Predictions of a model fitted to DFT for known or invented materials (not first-principles results)

When melt-quenched amorphous yttrium silicon oxide (Si/(Y+Si) = 0.43) is calculated with ML-r2SCAN+rVV10 (remark: a learned potential made the glass), the formation energy is -3.51 eV per atom.

We ran ML-r2SCAN on a-Fe–Ni–Y–Al (66 at.% Fe, 14 at.% Ni, 11 at.% Y and 9 at.% Al) (remark: a learned potential made the glass) and found that its formation energy is 0.01 eV per atom.

We ran ML-r2SCAN on a-Ca–Al–Si (59 at.% Ca, 4 at.% Al and 37 at.% Si) (remark: a learned potential made the glass) and found that its formation energy is -0.30 eV per atom.

We ran ML-r2SCAN+rVV10 on melt-quenched amorphous SiBaMgON (26.9 at.% Si, 7.9 at.% Ba, 4.7 at.% Mg, 48.3 at.% O and 12.1 at.% N) (remark: a learned potential made the glass) and found that its formation energy is -2.67 eV per atom.

We ran ML-r2SCAN+rVV10 on melt-quenched amorphous zinc germanium gallium oxide (Ge/(Zn+Ge+Ga) = 0.19, Ga/(Zn+Ge+Ga) = 0.09) (remark: a learned potential made the glass) and found that its formation energy is -1.66 eV per atom.

When melt-quenched amorphous HfAlON (33.5 at.% Hf, 5.4 at.% Al, 33 at.% O and 28.1 at.% N) is calculated with ML-r2SCAN+rVV10 (remark: a learned potential made the glass), the formation energy is -2.71 eV per atom.

We ran ML-r2SCAN on melt-quenched amorphous Ti–B–P (57 at.% Ti, 21 at.% B and 22 at.% P) (remark: a learned potential made the glass) and found that its formation energy is -0.70 eV per atom.

We ran ML-r2SCAN on a-Co–Y–Zr (75 at.% Co, 14 at.% Y and 11 at.% Zr) (remark: a learned potential made the glass) and found that its formation energy is 0.00 eV per atom.

We ran ML-r2SCAN+rVV10 on melt-quenched amorphous niobium barium oxide (Ba/(Nb+Ba) = 0.17) (remark: a learned potential made the glass) and found that its formation energy is -2.96 eV per atom.

When melt-quenched amorphous W–Sb–Se (23 at.% W, 17 at.% Sb and 60 at.% Se) is calculated with ML-r2SCAN+rVV10 (remark: a learned potential made the glass), the formation energy is -0.38 eV per atom.

When melt-quenched amorphous Co–Nb–B–P (32 at.% Co, 12 at.% Nb, 15 at.% B and 41 at.% P) is calculated with ML-r2SCAN (remark: a learned potential made the glass), the formation energy is -0.29 eV per atom.

When melt-quenched amorphous tantalum tellurium barium oxide (Te/(Ta+Te+Ba) = 0.24, Ba/(Ta+Te+Ba) = 0.21) is calculated with ML-r2SCAN+rVV10 (remark: a learned potential made the glass), the formation energy is -2.69 eV per atom.

We ran ML-r2SCAN+rVV10 on melt-quenched amorphous hafnium tantalum aluminum oxide (Ta/(Hf+Ta+Al) = 0.43, Al/(Hf+Ta+Al) = 0.05) (remark: a learned potential made the glass) and found that its formation energy is -3.39 eV per atom.

When melt-quenched amorphous hafnium tantalum niobium oxide (Ta/(Hf+Ta+Nb) = 0.22, Nb/(Hf+Ta+Nb) = 0.18) is calculated with ML-r2SCAN+rVV10 (remark: a learned potential made the glass), the formation energy is -3.40 eV per atom.

We ran ML-r2SCAN+rVV10 on melt-quenched amorphous aluminum silicon yttrium titanium oxide (Si/(Al+Si+Y+Ti) = 0.23, Y/(Al+Si+Y+Ti) = 0.13, Ti/(Al+Si+Y+Ti) = 0.11) (remark: a learned potential made the glass) and found that its formation energy is -3.25 eV per atom.

When melt-quenched amorphous barium silicon oxide (Si/(Ba+Si) = 0.45) is calculated with ML-r2SCAN+rVV10 (remark: a learned potential made the glass), the formation energy is -3.20 eV per atom.

When amorphous C56B19H16N9 at 2.757 g/cm³ is calculated with ML-r2SCAN+rVV10 (remark: a learned potential made the glass), the formation energy is 0.25 eV per atom.

When melt-quenched amorphous zinc tin gallium oxide (Sn/(Zn+Sn+Ga) = 0.29, Ga/(Zn+Sn+Ga) = 0.06) is calculated with ML-r2SCAN+rVV10 (remark: a learned potential made the glass), the formation energy is -1.66 eV per atom.

We ran ML-r2SCAN+rVV10 on amorphous Si46Al34Zr20 oxynitride with 50% N (remark: a learned potential made the glass) and found that its formation energy is -2.18 eV per atom.

When amorphous Mg66W34 oxynitride with 52% N is calculated with ML-r2SCAN+rVV10 (remark: a learned potential made the glass), the formation energy is -1.79 eV per atom.

When melt-quenched amorphous zinc germanium tungsten oxide (Ge/(Zn+Ge+W) = 0.38, W/(Zn+Ge+W) = 0.17) is calculated with ML-r2SCAN+rVV10 (remark: a learned potential made the glass), the formation energy is -1.81 eV per atom.

We ran ML-r2SCAN+rVV10 on amorphous Ta51Hf49 oxynitride with 47% N (remark: a learned potential made the glass) and found that its formation energy is -2.44 eV per atom.

When amorphous Zn53In35Sn12 oxide is calculated with ML-r2SCAN+rVV10 (remark: a learned potential made the glass), the formation energy is -1.66 eV per atom.

We ran ML-r2SCAN+rVV10 on melt-quenched amorphous silicon gallium tantalum oxide (Ga/(Si+Ga+Ta) = 0.32, Ta/(Si+Ga+Ta) = 0.08) (remark: a learned potential made the glass) and found that its formation energy is -2.65 eV per atom.

When melt-quenched amorphous hafnium aluminum oxide (Al/(Hf+Al) = 0.05) is calculated with ML-r2SCAN+rVV10 (remark: a learned potential made the glass), the formation energy is -3.71 eV per atom.

When melt-quenched amorphous Ga–Ge–Te (6 at.% Ga, 15 at.% Ge and 79 at.% Te) is calculated with ML-r2SCAN+rVV10 (remark: a learned potential made the glass), the formation energy is 0.03 eV per atom.

When melt-quenched amorphous NbSiON (24 at.% Nb, 10.8 at.% Si, 32.6 at.% O and 32.6 at.% N) is calculated with ML-r2SCAN+rVV10 (remark: a learned potential made the glass), the formation energy is -1.95 eV per atom.

We ran ML-r2SCAN+rVV10 on amorphous Al45Co37P18 oxide (remark: a learned potential made the glass) and found that its formation energy is -2.62 eV per atom.

We ran ML-r2SCAN+rVV10 on melt-quenched amorphous B-Bi-O (cation ratio B:Bi = 90:10) (remark: a learned potential made the glass) and found that its formation energy is -2.42 eV per atom.

When melt-quenched amorphous Ge–Sb–Te (21 at.% Ge, 23 at.% Sb and 56 at.% Te) is calculated with ML-r2SCAN+rVV10 (remark: a learned potential made the glass), the formation energy is 0.04 eV per atom.

When amorphous Sn70Ga17Zn13 oxide is calculated with ML-r2SCAN+rVV10 (remark: a learned potential made the glass), the formation energy is -1.76 eV per atom.

When melt-quenched amorphous Mo–Ge–Sb–S (11 at.% Mo, 38 at.% Ge, 24 at.% Sb and 27 at.% S) is calculated with ML-r2SCAN+rVV10 (remark: a learned potential made the glass), the formation energy is -0.10 eV per atom.